Estimates, from a fitted model

compound | ML-estimated Debye temperature θ_D [K]
LaRu₃.₉₂Ni₀.₀₈Si₁₂ 547
Co2Tl18Te5O25 176
HfScNb 234
Sr₃ZnO 239
NdMg₂Ag 244
In0.0363Cr1.1737Te2 197
LuFeSi 318
Y₃Zr₂Ge₃ 343